Estimated by a model fitted to DFT

| compound | functional | remark | work of separation [J/m²] |
|---|---|---|---|
| Be(0001) on Ta-ended TaN(0001) (tungsten carbide structure) | surrogate r2SCAN+rVV10 | this method has passed no lab check, and failed one on pairs that react | 5 |
| Mo₂GaC(0001)/Ba₂SnO₄(001) junction | surrogate r2SCAN+rVV10 | this method failed a lab check: work of separation | 1.25 |
| PtSn(10-11)/Sr₄As₂O(001) junction | surrogate r2SCAN+rVV10 | this method failed a lab check: work of separation | 1.55 |
| Ir(111)/TiSi(210) junction | surrogate r2SCAN+rVV10 | - | 4.8 |
| Y₃Ge₄(001)/NdGa₂(0001) junction | surrogate r2SCAN+rVV10 | - | 2.14 |
| Cmcm BaPd(111) on P-3m1 MgBr2(0001) | surrogate r2SCAN+rVV10 | this method failed a lab check: work of separation | 0.33 |
| Ca₃SiO(001)/LiC(101) junction | surrogate r2SCAN+rVV10 | - | 1.13 |
| YGe(010)/PtTe(0001) junction | surrogate r2SCAN+rVV10 | - | 1.45 |
| PtAl(100)/SrZn₂P₂(0001) junction | surrogate r2SCAN+rVV10 | this method failed a lab check: work of separation | 1.64 |
| Ir₃Ge₇(100)/TaB₂(10-12) junction | surrogate r2SCAN+rVV10 | - | 3.22 |
| MgGeN₂(010)/ScAl₃N₄(010) [wurtzite (11-20)] junction | surrogate r2SCAN+rVV10 | - | 4.26 |
| P6/mmm ScB2(11-20) on Fm-3m RbI(100) | surrogate r2SCAN+rVV10 | this method failed a lab check: work of separation | 0.45 |
| P213 CoSi(110) on Ima2 Ba2In2O5(100) | surrogate r2SCAN+rVV10 | this method failed a lab check: work of separation | 2.87 |
| ErMg(110)/Lu₂Si₂O₇(110) junction | surrogate r2SCAN+rVV10 | this method failed a lab check: work of separation | 1.32 |
| Sb₂Te(0001)/Dy₂O₂Te(102) junction | surrogate r2SCAN+rVV10 | this method failed a lab check: work of separation | 0.31 |
| P4/mmm MnAl(001) on P63/mmc Cr2AlC(0001) | surrogate r2SCAN+rVV10 | - | 5.18 |